Surrogate-model predictions

ML-predicted HSE06 run on monoclinic HfO2 in P21/c, substitutional I on the O site and S substituting for O on neighbouring sites finished: binding energy of the pair in charge state -1 = 0.85 eV